Rough figures, taken from calculations and perturbed at random

zinc-blende BN, Mg atom occupying a B site next to Mg substituting for B by approximate HSE06 -> binding energy in the neutral charge state 0.16 eV
diamond cubic Si (Fd-3m), nearest-neighbour pair of the H interstitial and Ge on the Si sublattice by approximate HSE06 -> binding energy in the neutral charge state 0.07 eV
rock-salt MgO, Ga on Mg's site next to N on O's site by approximate HSE06 -> binding energy (positive if they attract) (Ga_Mg(+1) + N_O(-1) → Ga_Mg–N_O(0)) 1.07 eV
4H-SiC, C on Si's site next to Cl on C's site by approximate HSE06 (remark: C_Si–Cl_C(-1) can rearrange into a lower defect; C_Si–Cl_C can rearrange into a lower defect) -> pair binding energy at total charge -1 2.18 eV
wurtzite GaN, Si-on-Ga substitution immediately neighbouring the Zn-on-Ga substitution by approximate HSE06 -> binding energy (positive if they attract) (Si_Ga(+1) + Zn_Ga(-1) → Si_Ga–Zn_Ga(0)) 0.37 eV
α-Al2O3 (R-3c), C atom occupying an Al site paired with a Mg atom occupying an Al site by approximate HSE06 -> binding energy at E_F = the valence band's top 0.48 eV
2H-WSe2, Cl_Se substitution next to P replacing a Se atom by approximate HSE06 -> binding energy of the neutral pair 1.35 eV
monoclinic HfO2, Mg_Hf substitutional defect paired with W at a site normally held by Hf at nearest-neighbour distance by approximate HSE06 -> neutral-state association energy 5 eV
monoclinic ZrO2, Ge-on-Zr substitution next to substitutional Cl on the O site by approximate HSE06 -> neutral complex dissociation energy 1.77 eV
zinc-blende InP (F-43m), Be at a site normally held by In and a single C atom replacing P side by side by approximate HSE06 -> neutral-state association energy -0.31 eV
α-quartz SiO2 (P3221), Sn occupying one Si site paired with one Ge atom in place of a host Si atom at nearest-neighbour distance by approximate HSE06 (remark: the host may rearrange around Ge_Si–Sn_Si(-2); a lower state of Ge_Si–Sn_Si(-2) may be missing) -> binding energy (positive if they attract) (Ge_Si(-1) + Sn_Si(-1) → Ge_Si–Sn_Si(-2)) 0.81 eV
rhombohedral LaAlO3, Hf replacing an Al atom paired with N on the O site by approximate HSE06 (remark: Hf_Al–N_O(+4) has rearranged away from the named sites; Hf_Al–N_O(+4) may not be converged) -> fixed-charge binding energy for Hf_Al(+1) + N_O(+3) → Hf_Al–N_O(+4) -0.49 eV
wurtzite AlN, B_Al-Ge_Al pair by approximate HSE06 -> pair binding energy (B_Al(0) + Ge_Al(-1) → B_Al–Ge_Al(-1)) 0.41 eV
hexagonal La2O3, Si_La-H_i complex by approximate HSE06 -> binding energy of the pair in charge state -2 0.49 eV
germanium, Si_Ge substitutional defect directly beside P substituting for Ge by approximate HSE06 -> binding energy for E_F pinned at mid-gap -0.35 eV